Machine-learning estimates, not calculations

crystal, case, theory, result
α-GaN, iron interstitial adjacent to a silicon-for-gallium substitution, surrogate HSE06, complex binding energy (isolated defects minus complex) for Si_Ga^+ + Fe_i^2+ ⇌ (Si_Ga-Fe_i)^3+ -1 eV
monoclinic Ga2O3, oxygen-on-gallium antisite adjacent to a lanthanum-for-gallium substitution, surrogate HSE06, complex binding energy (isolated defects minus complex) for La_Ga^0 + O_Ga^2- ⇌ (La_Ga-O_Ga)^2- 1.3 eV
zinc-blende AsGa, tin-for-gallium substitution adjacent to a cadmium-for-gallium substitution, ML-estimated HSE06, complex binding energy (isolated defects minus complex) for Fermi level at the valence band maximum 0.27 eV
sinoite (N2OSi2), beryllium interstitial adjacent to an oxygen-site vacancy, ML-predicted HSE06, complex binding energy (isolated defects minus complex) for Fermi level at the valence band maximum -1.63 eV